Approximate values from a learned model for real and hypothetical materials (not first-principles results)

ML-r²SCAN run on Co6IrSb in P-6m2 finished: formation energy = 0.1 eV per atom
ML-r²SCAN run on HfSc5S7 in C2/m finished: formation energy = -2.1 eV per atom
ML-r2SCAN+rVV10 run on La2CoZrS5 in P2_1/c finished: formation energy = -2.0 eV per atom
ML-r²SCAN run on Mg4TiGeO8 in I2_12_12_1 finished: formation energy = -2.8 eV per atom
ML-r²SCAN run on AgAlTe2 in C2/m finished: formation energy = -0.3 eV per atom
ML-PBEsol run on UZr3N4 in P2/c finished: formation energy = -1.7 eV per atom
ML-r²SCAN run on Sc3Fe2Ta4 in C2/m finished: formation energy = 0.1 eV per atom
ML-r²SCAN run on PbB5O7F3 in Cmc2_1 finished: formation energy = -2.6 eV per atom
ML-r²SCAN run on Ti6TaAl3 in R3 finished: formation energy = -0.2 eV per atom
ML-r²SCAN run on In7NiS5 in Cmcm finished: formation energy = -0.5 eV per atom
ML-r²SCAN run on Mg11In6Ge4 in I4/mmm finished: formation energy = -0.1 eV per atom
ML-r²SCAN run on Mg2NiIr2S in Imm2 finished: formation energy = -0.4 eV per atom